{"formula": "C10H17N3O4", "sg": "P2_1", "xc": "ML-r2SCAN", "r2SCAN gap without SOC [eV]": 4.18}
{"formula": "BiRb3", "sg": "Fm-3m", "xc": "ML-r2SCAN+rVV10", "phonon contribution to the Helmholtz free energy (T = 100 K) [meV/atom]": -4.0}